Estimated by a model fitted to DFT

Formula & Functional & Remark & W_sep [J m⁻²] \\
\hline
W5Si3(101) covered by RuAl(110) & ML-estimated r²SCAN+rVV10 & this method has passed no lab check, and failed one on pairs that react & 4.29 \\